Estimated by a model fitted to DFT

Formula & Functional & Remark & Result \\
\hline
ZnCN2(110) with a Zr(0001) overlayer & estimated r2SCAN+rVV10 & this method failed a lab check: work of separation & interface separation energy 2.35 J/m2 \\
Al(001) on Sc2O3(110) (bixbyite structure) & estimated r2SCAN+rVV10 & this method failed a lab check: a work of adhesion's change between two substrates & work of interfacial separation per unit area 1.1 J/m2 \\
BaHCl(001) with a BaZnOS(010) overlayer & estimated r2SCAN+rVV10 & - & interface separation energy 0.3 J/m2 \\
P63/mmc Ru(0001) on R-3m KNdS2(0001) & estimated r2SCAN+rVV10 & this method failed a lab check: work of separation & interface separation energy 0.51 J/m2 \\
CuPd(110)/Mo-ended MoB2(0001) & estimated r2SCAN+rVV10 & this method has passed no lab check, and failed one on pairs that react & work of interfacial separation per unit area 4.28 J/m2 \\
Sn(100) with a NbB2(11-20) overlayer & estimated r2SCAN+rVV10 & - & interface separation energy 2.02 J/m2 \\
BiO2(11-1) with a ZnPtF6(01-12) overlayer & estimated r2SCAN+rVV10 & - & interface separation energy 0.23 J/m2 \\
KCl(110) with a Mo2N(101) overlayer & estimated r2SCAN+rVV10 & this method failed a lab check: work of separation & interface separation energy 0.66 J/m2 \\
Pt2Si(100) with a VN(100) overlayer & estimated r2SCAN+rVV10 & - & interface separation energy 1.82 J/m2 \\
Ti6Ge5(011) with a CoSi2(111) overlayer & estimated r2SCAN+rVV10 & - & interface separation energy 3.42 J/m2 \\
YMg(100) with a TiC(100) overlayer & estimated r2SCAN+rVV10 & - & interface separation energy 2.26 J/m2 \\
Pnma Pd3B(010) on Fm-3m ZrB12(110) & estimated r2SCAN+rVV10 & - & interface separation energy 3.24 J/m2 \\
Y4C5(010) with a NbAs2(20-1) overlayer & estimated r2SCAN+rVV10 & - & interface separation energy 2.3 J/m2 \\
Ir2P(110) with a Zr5Ge3(10-10) overlayer & estimated r2SCAN+rVV10 & - & interface separation energy 4.39 J/m2 \\
Pb(100) with a PdCu3(100) overlayer & estimated r2SCAN+rVV10 & - & interface separation energy 2.25 J/m2 \\
Fd-3m MgRh2O4(100) on P4/nmm PrOBr(001) & estimated r2SCAN+rVV10 & - & interface separation energy 1.39 J/m2 \\
FeSe2(001) with a Pt(100) overlayer & estimated r2SCAN+rVV10 & this method failed a lab check: work of separation & interface separation energy 2.71 J/m2 \\
Pm-3m MgAg(110) on F-43m CdS(110) & estimated r2SCAN+rVV10 & this method failed a lab check: work of separation & interface separation energy 1.15 J/m2 \\
KN3(001) with a BaZnOS(010) overlayer & estimated r2SCAN+rVV10 & - & interface separation energy 0.53 J/m2 \\
Ba2PCl(01-12) with a RuO2(100) overlayer & estimated r2SCAN+rVV10 & this method failed a lab check: work of separation & interface separation energy 1.04 J/m2 \\
P4/nmm ZrS(001) on I41/amd Zr9S2(001) & estimated r2SCAN+rVV10 & - & interface separation energy 1.88 J/m2 \\
I4/m Nb5Se4(110) on Immm Sr2PdO3(001) & estimated r2SCAN+rVV10 & this method failed a lab check: work of separation & interface separation energy 0.65 J/m2 \\
La(001) on Ta-ended TaN(0001) (tungsten carbide structure) & estimated r2SCAN+rVV10 & this method has passed no lab check, and failed one on pairs that react & work of interfacial separation per unit area 2.98 J/m2 \\
SiO2(001) (P4_12_12) with a NiSb2(010) overlayer & estimated r2SCAN+rVV10 & this method failed a lab check: work of separation & interface separation energy 0.95 J/m2 \\
GaSb(111)A with a TiB2(10-11) overlayer & estimated r2SCAN+rVV10 & this method failed a lab check: work of separation & interface separation energy 1.63 J/m2 \\
Mg(10-10) with a Cu3Ge(001) overlayer & estimated r2SCAN+rVV10 & - & interface separation energy 1.91 J/m2 \\
BaWO4(001) with a FePt(001) overlayer & estimated r2SCAN+rVV10 & this method failed a lab check: work of separation & interface separation energy 1.17 J/m2 \\
Sb(0001) on BaO-ended BaTiO3(001) (cubic perovskite structure) & estimated r2SCAN+rVV10 & this method failed a lab check: a work of adhesion's change between two substrates & work of interfacial separation per unit area 0.38 J/m2 \\
Bi2Ru2O7(111) with a Nb3Ge(100) overlayer & estimated r2SCAN+rVV10 & - & interface separation energy 4.04 J/m2 \\
Pnma Ca3SiO(100) on P42/m PdS(110) & estimated r2SCAN+rVV10 & - & interface separation energy 2.31 J/m2 \\
NbRu(101) with an YSe(100) overlayer & estimated r2SCAN+rVV10 & - & interface separation energy 1.94 J/m2 \\
P63/mcm Zr5Al3C(10-11) on R-3m RbDyS2(10-14) & estimated r2SCAN+rVV10 & this method failed a lab check: work of separation & interface separation energy 1.62 J/m2 \\